Rough figures, taken from calculations and perturbed at random

When a H_i interstitial beside the O vacancy in θ-Al2O3 is calculated with approximate HSE06 (remark: the atom fills the vacancy), the E(+1/-1) − E_VBM is 5.17 eV.
When Sc on Hf's site next to Y on Hf's site in polar orthorhombic HfO2 is calculated with approximate HSE06 (remark: the host may rearrange around Sc_Hf–Y_Hf(0)), the binding energy with pair and constituents neutral is 0.21 eV.
We ran approximate HSE06 on the 1NN complex of B at a site normally held by C with one S atom in place of a host C atom in 4H-SiC and found that its binding energy when E_F lies at the valence band's top is 0.5 eV.
When C on N's site next to Li on Ga's site in wurtzite GaN (P63mc) is calculated with approximate HSE06 (remark: C_N–Li_Ga(+3) can rearrange into a lower defect; C_N–Li_Ga can rearrange into a lower defect; the host may rearrange around C_N(+3)), the binding energy (positive if they attract) (C_N(+3) + Li_Ga(0) → C_N–Li_Ga(+3)) is 6.16 eV.
We ran approximate HSE06 on the Cl_O-Cu_Zn pair in wurtzite ZnO and found that its association energy for Cl_O(+1) + Cu_Zn(0) → Cl_O–Cu_Zn(+1) is 0.5 eV.
We ran approximate HSE06 on C substituting for O and Sn at a site normally held by In side by side in bixbyite In2O3 (remark: C_O–Sn_In(+7) has rearranged away from the named sites; C_O–Sn_In(+7) may not be converged; C_O(+6) may not be converged) and found that its fixed-charge binding energy for C_O(+6) + Sn_In(+1) → C_O–Sn_In(+7) is -2.44 eV.
We ran approximate HSE06 on a F atom occupying an O site next to a vacancy on the Be site in wurtzite BeO and found that its binding energy with pair and constituents neutral is 8.52 eV.
When Si substituting for Hf in the first coordination shell of W occupying one Hf site in HfZrO4 (Pc) (an ordered alloy) is calculated with approximate HSE06 (remark: some electrons of Si_Hf–W_Hf(-6) may be the host's own; Si_Hf–W_Hf(-6) may not be converged; the host may rearrange around Si_Hf–W_Hf(-6); some electrons of Si_Hf(-2) may be the host's own; some electrons of W_Hf(-6) may be the host's own; W_Hf(-6) may not be converged; the host may rearrange around W_Hf(-6)), the binding energy at E_F = the conduction band's bottom is -0.32 eV.
We ran approximate HSE06 on a La atom occupying a Zr site next to Si in place of one Zr atom in monoclinic ZrO2 and found that its complex binding energy for total charge -1 is 0.4 eV.
When Al substituting for Y paired with a Hf atom occupying an Y site in cubic Y2O3 (Ia-3) is calculated with approximate HSE06, the E_C − ε(+1/0) is 0.92 eV.
When interstitial H next to interstitial O in β-Ga2O3 is calculated with approximate HSE06, the binding energy with the Fermi level at the host's own trapped hole's level is -0.12 eV.
We ran approximate HSE06 on the first-neighbour pair formed by an empty O lattice site and the H interstitial in zircon, ZrSiO4 (remark: the atom fills the vacancy) and found that its pair binding energy at total charge +1 is 1.69 eV.
When the Mg_Zn substitutional defect as a nearest neighbour of W substituting for In in crystalline InGaZnO4, with Ga and Zn ordered in rows is calculated with approximate HSE06 (remark: Mg_Zn–W_In(+3) may not be converged; W_In(+3) may not be converged), the binding energy (positive if they attract) (Fermi level at the valence band's top) is 0.18 eV.
When the As-on-Ge substitution in the first coordination shell of substitutional N on the O site in rutile GeO2 is calculated with approximate HSE06, the binding energy (positive if they attract) (As_Ge(+1) + N_O(0) → As_Ge–N_O(+1)) is 0.12 eV.
We ran approximate HSE06 on N on O's site next to a vacancy of O in zircon-type HfSiO4 (remark: the host may rearrange around N_O–v_O(+6); N_O–v_O(+6) may not be converged) and found that its complex binding energy, N_O(+4) + v_O(+2) → N_O–v_O(+6) is -1.38 eV.
We ran approximate HSE06 on the P-on-In substitution next to the P-on-In substitution in zinc-blende InP and found that its complex binding energy, P_In(0) + P_In(0) + 2 e⁻ → P_In–P_In(-2) is 1.09 eV.